Surrogate-model predictions

1. film of Nb₅Se₄(110) on YZn(110): ML-estimated r²SCAN+rVV10 work per unit area to separate the interface into two free surfaces 1.82 J/m²
2. I41/amd Mo2N(101) on P63/mmc PtSn(10-10): ML-estimated r²SCAN+rVV10 work per unit area to separate the interface into two free surfaces 3.13 J/m²
3. Fm-3m BaO(100) on P42/nmc Zn3P2(001): ML-estimated r²SCAN+rVV10 work per unit area to separate the interface into two free surfaces 1.11 J/m²
4. film of BaPd(111) on AgScO₂(011̄2): ML-estimated r²SCAN+rVV10 (remark: this method failed a lab check: work of separation) work per unit area to separate the interface into two free surfaces 1.22 J/m²
5. film of SrTl(110) on CaZn₂As₂(101̄1): ML-estimated r²SCAN+rVV10 (remark: this method failed a lab check: work of separation) work per unit area to separate the interface into two free surfaces 0.85 J/m²
6. film of NbAs(001) on NbRh₃(110): ML-estimated r²SCAN+rVV10 work per unit area to separate the interface into two free surfaces 4.75 J/m²
7. film of SmRh(100) on Sr₃SiO(100): ML-estimated r²SCAN+rVV10 (remark: this method failed a lab check: work of separation) work per unit area to separate the interface into two free surfaces 1.82 J/m²
8. Tl(0001) on BeAl2O4(100) (olivine structure): ML-estimated r²SCAN+rVV10 (remark: this method failed a lab check: a work of adhesion's change between two substrates) reversible work per unit area to separate the interface into two free surfaces 0.89 J/m²
9. film of RuO₂(110) on Ta₃B₂(100): ML-estimated r²SCAN+rVV10 work per unit area to separate the interface into two free surfaces 4.99 J/m²
10. film of PdHg(111) on LaPd₃(110): ML-estimated r²SCAN+rVV10 work per unit area to separate the interface into two free surfaces 2.59 J/m²
11. film of In(101) on BiFeO₃(112̄0): ML-estimated r²SCAN+rVV10 (remark: this method failed a lab check: work of separation) work per unit area to separate the interface into two free surfaces 0.98 J/m²
12. P21/m HfSe3(10-1) on Fm-3m K2S(110): ML-estimated r²SCAN+rVV10 work per unit area to separate the interface into two free surfaces 0.59 J/m²
13. film of VN(100) on ScNi₂(110): ML-estimated r²SCAN+rVV10 work per unit area to separate the interface into two free surfaces 2.85 J/m²
14. CoAl(110) on NbSi2(11−21) (C40 structure): ML-estimated r²SCAN+rVV10 (remark: this method has passed no lab check, and failed one on pairs that react) reversible work per unit area to separate the interface into two free surfaces 3.63 J/m²
15. Au(111)/Si₂N₂O(010) interface: ML-estimated r²SCAN+rVV10 (remark: this method failed its lab check) reversible work per unit area to separate the interface into two free surfaces 1.23 J/m²
16. film of MnPt(110) on Ir₃Si(110): ML-estimated r²SCAN+rVV10 work per unit area to separate the interface into two free surfaces 5.12 J/m²
17. film of Pd(100) on YSi(111): ML-estimated r²SCAN+rVV10 work per unit area to separate the interface into two free surfaces 4 J/m²
18. film of BaSiF₆(112̄0) on Na₄OI₂(001): ML-estimated r²SCAN+rVV10 work per unit area to separate the interface into two free surfaces 0.22 J/m²
19. Pm-3m SrMg(111) on P-3m1 BaMg2As2(0001): ML-estimated r²SCAN+rVV10 (remark: this method failed a lab check: work of separation) work per unit area to separate the interface into two free surfaces 1.04 J/m²
20. film of Nb₅Se₄(100) on Zr₅Te₄(100): ML-estimated r²SCAN+rVV10 work per unit area to separate the interface into two free surfaces 0.58 J/m²
21. Pm-3m BaNbO3(100) on Fm-3m Co2FeAl(100): ML-estimated r²SCAN+rVV10 work per unit area to separate the interface into two free surfaces 3.98 J/m²
22. film of NiAs(101̄1) on Ge(111): ML-estimated r²SCAN+rVV10 (remark: this method failed a lab check: work of separation) work per unit area to separate the interface into two free surfaces 1.92 J/m²
23. film of LaGa₂(101̄2) on ThOTe(001): ML-estimated r²SCAN+rVV10 (remark: this method failed a lab check: work of separation) work per unit area to separate the interface into two free surfaces 0.97 J/m²
24. Fm-3m Au(100) on P6/mmm SrAg5(0001): ML-estimated r²SCAN+rVV10 work per unit area to separate the interface into two free surfaces 2.61 J/m²